Estimated by a model fitted to DFT

ML-predicted r²SCAN+rVV10 gives hexagonal VP (10-10)/monoclinic In2Si2O7 (110) (remark: this method failed a lab check: work of separation) a work of separation of 1 J/m².

ML-predicted r²SCAN+rVV10 gives P4/nmm ThOTe(001) on P-3m1 BaMg2Sb2(0001) a work of separation of 0.4 J/m².

ML-predicted r²SCAN+rVV10 gives P63/mmc Ti(0001) on F-43m GaN(110) (remark: this method failed a lab check: work of separation) a work of separation of 4 J/m².

ML-predicted r²SCAN+rVV10 gives P4/mmm FePt(001) on I-42m Cu2CdGeTe4(001) (remark: this method failed a lab check: work of separation) a work of separation of 2.5 J/m².

ML-predicted r²SCAN+rVV10 gives Ni (111) deposited on MoB2 (01−12) (rhombohedral MoB2 structure) (remark: this method has passed no lab check, and failed one on pairs that react) a work of separation of 3.9 J/m².

ML-predicted r²SCAN+rVV10 predicts that tetragonal YSi2 (001)/cubic ScPt (110) has a work of separation of 2.3 J/m².

ML-predicted r²SCAN+rVV10 gives P-3m1 TiSe2(0001) on P63/mmc Zr(10-11) a work of separation of 2.8 J/m².

ML-predicted r²SCAN+rVV10 predicts that Pm-3m TiRe(100) on Pm-3m Ni3Ge(100) has a work of separation of 5.4 J/m².

ML-predicted r²SCAN+rVV10 gives tetragonal Hf2Ge (211)/cubic Pb (111) a work of separation of 1.9 J/m².

ML-predicted r²SCAN+rVV10 predicts that I4/mcm Fe2B(001) on P21/m HfSe3(10-1) (remark: this method failed a lab check: work of separation) has a work of separation of 2.2 J/m².

ML-predicted r²SCAN+rVV10 gives cubic TiN (100)/orthorhombic GeS (001) (remark: this method failed a lab check: work of separation) a work of separation of 0.6 J/m².

ML-predicted r²SCAN+rVV10 gives I4/mmm TiAl3(001) on P21/c La2Si2O7(011) (remark: this method failed a lab check: work of separation) a work of separation of 1.3 J/m².